Surrogate-model predictions

| compound | theory | remark | work of separation [J/m²] |
|---|---|---|---|
| CsCl-type ThTe (110) on a tetragonal MnPd (110) substrate | surrogate r2SCAN+rVV10 | - | 2.49 |
| fcc Pd (111) on a cubic InP (111)B substrate | surrogate r2SCAN+rVV10 | this method failed a lab check: work of separation | 3.05 |